# Values estimated by a neural network for materials that may not exist (not simulated directly)

[ML-r2SCAN] Zr2AuZn2 (space group P4/mbm): total magnetic moment per atom = 0.001 μB/atom